Surrogate-model predictions

formula & method & remark & work of separation [J/m²] \\
\hline
Cmcm Pd3Te2 (010) on top of Pnma Ni2Si (100) & estimated r2SCAN+rVV10 & - & 2.7 \\
Mo-terminated Mo3Si (001)/Cu3Au (111) interface & estimated r2SCAN+rVV10 & this method has passed no lab check, and failed one on pairs that react & 3.3 \\
Fm-3m Co2FeAl (100) on top of Pm-3m KMgH3 (100) & estimated r2SCAN+rVV10 & this method failed a lab check: work of separation & 0.6 \\
C2/m Nb2Se (001) on top of Im-3m Mo (110) & estimated r2SCAN+rVV10 & - & 2.6 \\
Pm-3m ScAl3 (110) on top of I4/mcm CuAl2 (110) & estimated r2SCAN+rVV10 & - & 2.6 \\
Pm-3m CuAu3 (110) on top of Pm-3m HoRh (100) & estimated r2SCAN+rVV10 & - & 3.5 \\
Pm-3m PrCd (110) on top of R-3c LaAlO3 (10-14) & estimated r2SCAN+rVV10 & this method failed a lab check: work of separation & 1.7 \\
Fm-3m Co2MnGa (110) on top of P-6m2 WC (10-10) & estimated r2SCAN+rVV10 & - & 4.6 \\